A fitted model's guesses for possibly hypothetical materials.

Calculations on MnGaO₃ (space group P1̄, #2) with ML-r2SCAN yield a CBM effective mass of 2.8 m_0. With ML-r2SCAN+U, we obtain for LaFe3O8 (space group P21) a CBM effective mass of 5.0 m_0. Calculations on Pb₄TiSn₂TeO₁₃ (space group P2₁, #4) with ML-r2SCAN yield a CBM effective mass of 0.51 m_0. With ML-r2SCAN, we obtain for Sr4Pd3O9 (space group P1) a CBM effective mass of 5.8 m_0. Calculations on Bi(TeO₃)F (space group P2₁/m, #11) with ML-r2SCAN yield a CBM effective mass of 1.08 m_0. With ML-r2SCAN, we obtain for YUAlN₄ (space group Cm, #8) a CBM effective mass of 5.5 m_0. With ML-r2SCAN, we obtain for TaAlI4Cl4 (space group Cmcm) a CBM effective mass of 5.1 m_0. Calculations on Ca₂AlSbO₆ (space group P2₁/c, #14) with ML-r2SCAN+rVV10 yield a CBM effective mass of 0.51 m_0. Calculations on CsNdTe₄ (space group P4/nbm, #125) with ML-r2SCAN+rVV10 yield a CBM effective mass of 0.53 m_0. Calculations on SrBi₂Sc₂O₇ (space group R32, #155) with ML-r2SCAN yield a CBM effective mass of 1.03 m_0. Calculations on C9H10N2S (space group P-1) with ML-r2SCAN+rVV10 yield a CBM effective mass of 4.6 m_0. Calculations on Cs₂VSb₂ (space group Ibam, #72) with ML-r2SCAN+rVV10 yield a CBM effective mass of 1.31 m_0.